Machine-learning estimates, not calculations

At the ML-r²SCAN+rVV10 level, orthorhombic WTe$_{2}$ (001)/monoclinic As$_{2}$Te$_{3}$ (001) (remark: this method failed a lab check: work of separation) shows a work of separation per unit area of 0.3 J m⁻².
According to ML-r²SCAN+rVV10, Re(0001) on MoB2(01−12) (rhombohedral MoB2 structure) (remark: this method has passed no lab check, and failed one on pairs that react) has an interface separation energy of 4.3 J m⁻².
At the ML-r²SCAN+rVV10 level, orthorhombic YScO$_{3}$ (001)/cubic Rb$_{2}$Se (110) shows a work of separation per unit area of 0.9 J m⁻².
According to ML-r²SCAN+rVV10, cubic TiW (110) [bcc (110)]/cubic TbHg (100) has a work of separation per unit area of 3.1 J m⁻².
At the ML-r²SCAN+rVV10 level, P63/mmc Ho(10-10) on Pm-3m SrHg(110) shows a work of separation per unit area of 1.7 J m⁻².
At the ML-r²SCAN+rVV10 level, tetragonal AlGaAs$_{2}$ (100) [zincblende (110)]/cubic ZnAl$_{2}$O$_{4}$ (110) shows a work of separation per unit area of 1.7 J m⁻².
At the ML-r²SCAN+rVV10 level, tetragonal WSi$_{2}$ (110)/rhombohedral KErS$_{2}$ (10$\bar{1}$4) (remark: this method failed a lab check: work of separation) shows a work of separation per unit area of 1.1 J m⁻².
At the ML-r²SCAN+rVV10 level, tetragonal Ta$_{2}$Ni (110)/monoclinic Ag$_{2}$ZnSiO$_{4}$ (010) (remark: this method failed a lab check: work of separation) shows a work of separation per unit area of 3.5 J m⁻².
According to ML-r²SCAN+rVV10, orthorhombic Cu$_{2}$GeTe$_{3}$ (010)/cubic YZn (111) has a work of separation per unit area of 2.4 J m⁻².
At the ML-r²SCAN+rVV10 level, R-3m Pt2Te3(0001) on Pnma IrGe(101) shows a work of separation per unit area of 1.1 J m⁻².
According to ML-r²SCAN+rVV10, orthorhombic AuSn$_{4}$ (001)/cubic AlSb (110) (remark: this method failed a lab check: work of separation) has a work of separation per unit area of 0.7 J m⁻².
At the ML-r²SCAN+rVV10 level, cubic YZn (100)/tetragonal SrZnF$_{4}$ (001) (remark: this method failed a lab check: work of separation) shows a work of separation per unit area of 1.7 J m⁻².
According to ML-r²SCAN+rVV10, trigonal SiTe$_{2}$ (10$\bar{1}$0)/hexagonal MoSe$_{2}$ (0001) (remark: this method failed a lab check: work of separation) has a work of separation per unit area of 0.2 J m⁻².
According to ML-r²SCAN+rVV10, hexagonal TaSi$_{2}$ (10$\bar{1}$0)/cubic Li$_{2}$AgSb (110) (remark: this method failed a lab check: work of separation) has a work of separation per unit area of 1.9 J m⁻².
According to ML-r²SCAN+rVV10, P43212 Y2Ge2O7(001) on Pnnm RuSb2(101) has a work of separation per unit area of 0.9 J m⁻².
According to ML-r²SCAN+rVV10, tetragonal TiAl$_{3}$ (101)/trigonal Ta$_{2}$N (10$\bar{1}$0) has a work of separation per unit area of 4.1 J m⁻².
According to ML-r²SCAN+rVV10, Pnma Ba3GeO(010) on R-3m BaTiF6(10-10) has a work of separation per unit area of 0.9 J m⁻².
According to ML-r²SCAN+rVV10, Pm-3n V3Si(110) on Fm-3m K2Te(110) (remark: this method failed a lab check: work of separation) has a work of separation per unit area of 0.9 J m⁻².
According to ML-r²SCAN+rVV10, cubic PtAl (110)/orthorhombic MoGe$_{2}$ (001) has a work of separation per unit area of 2.8 J m⁻².
At the ML-r²SCAN+rVV10 level, the orthorhombic perovskite-type CaTiO$_{3}$ (001)/Au (111) interface (remark: this method failed a lab check: a work of adhesion's change between two substrates) shows an interface separation energy of 0.7 J m⁻².
According to ML-r²SCAN+rVV10, tetragonal TaMoN (001)/trigonal SrMg$_{2}$N$_{2}$ (0001) (remark: this method failed a lab check: work of separation) has a work of separation per unit area of 1.6 J m⁻².
According to ML-r²SCAN+rVV10, tetragonal MgF$_{2}$ (110)/cubic Ge (100) has a work of separation per unit area of 0.6 J m⁻².
According to ML-r²SCAN+rVV10, cubic ZrIr$_{3}$ (111)/rhombohedral CaSnO$_{3}$ (0001) (remark: this method failed a lab check: work of separation) has a work of separation per unit area of 1.3 J m⁻².
According to ML-r²SCAN+rVV10, trigonal HfTe$_{2}$ (0001)/TiO$_{2}$ (101) (I4$_{1}$/amd) (remark: this method failed a lab check: work of separation) has a work of separation per unit area of 0.3 J m⁻².
According to ML-r²SCAN+rVV10, the baryte-type BaSO$_{4}$ (100)/Ce (001) interface (remark: this method failed a lab check: a work of adhesion's change between two substrates) has an interface separation energy of 0.9 J m⁻².
At the ML-r²SCAN+rVV10 level, hexagonal MgB$_{2}$ (0001)/rhombohedral PrAlO$_{3}$ (0001) (remark: this method failed a lab check: work of separation) shows a work of separation per unit area of 1.4 J m⁻².
At the ML-r²SCAN+rVV10 level, cubic NiSi$_{2}$ (111)/rhombohedral Ga$_{2}$O$_{3}$ (0001) (remark: this method failed a lab check: work of separation) shows a work of separation per unit area of 1.2 J m⁻².
According to ML-r²SCAN+rVV10, R-3m LiCoO2(0001) on Fm-3m Rb2O(111) has a work of separation per unit area of 1.1 J m⁻².
According to ML-r²SCAN+rVV10, P4/mmm TiAl(110) on Pm-3m Ti3AlC(100) has a work of separation per unit area of 4.6 J m⁻².
According to ML-r²SCAN+rVV10, a cubic Ir(100)/hexagonal BaNiO3(10-10) junction (remark: this method failed a lab check: work of separation) has a work of separation per unit area of 0.7 J m⁻².
According to ML-r²SCAN+rVV10, tetragonal Ti$_{2}$N (110)/hexagonal PdTe (0001) has a work of separation per unit area of 4.2 J m⁻².
At the ML-r²SCAN+rVV10 level, hexagonal HfB$_{2}$ (10$\bar{1}$1)/cubic InTe (100) shows a work of separation per unit area of 1.5 J m⁻².